Rough figures, taken from calculations and perturbed at random

monoclinic HfO2, Ba at a Hf site next to La substituting for Hf
functional: approximate HSE06
remark: the host may rearrange around Ba_Hf–La_Hf(-1)
location of ε(-1/-3) above the valence band edge: 2 eV